About these data: all values are estimated by a machine-learned model of the named method and are neither calculated nor measured. Some random noise has been added.

The value we adopt for the ML-estimated r²SCAN work of separation after relaxation of an interface holding hydrogen at 0.67 monolayer coverage between K(110) and TiC(110) (rock salt type) (remark: not checked against measurements) is 0.8 J m⁻².
With exchange and correlation described by ML-estimated r2SCAN+rVV10, the work of separation (relaxed separated slabs minus the joined interface, per unit area, with the impurity on its preferred side) for Ru(0001) deposited over a sheet density of 9.5e14 oxygen atoms per cm² on B-terminated ScB2(11-21) (aluminium diboride type) (remark: this method has passed no lab check, and failed one on pairs that react) is 1.6 J m⁻².
Based on ML-estimated r2SCAN+rVV10, the work of separation (relaxed, with the impurity staying on whichever surface gives the lower energy) for a film of Ni(111) on ZrSiO4(101) (zircon type) with 6.8 atoms of nitrogen per square nanometre at the interface (remark: this method failed a lab check: a work of adhesion's change between two substrates) is estimated at 1.3 J m⁻².
Using ML-estimated r2SCAN+rVV10, we find that the relaxed separation work (lower of the values for leaving the impurity on the film or on the substrate) for the interface between Sr(111) and N-terminated Ta2N(-12-11) (ε-Fe2N type) containing hydrogen at a dose of 6.9e14 cm^-2 (remark: this method has passed no lab check, and failed one on pairs that react) is about 1.6 J m⁻².
Within the ML-estimated r²SCAN approximation, the relaxed work of separation for the Sn(100)/PdCoO2(01-12) (delafossite type) stack with boron at an areal density of 3.9 nm^-2 between the layers (remark: not checked against measurements) takes the value about 1.0 J m⁻².
The ML-estimated r²SCAN result for the relaxed separation work (lower of the values for leaving the impurity on the film or on the substrate) of La-terminated La2SiO5(010) (X1 oxyorthosilicate type) coated with Pt(111), with magnesium at a dose of 1.1e15 cm^-2 at the boundary (remark: not checked against measurements) is 1.14 J m⁻².
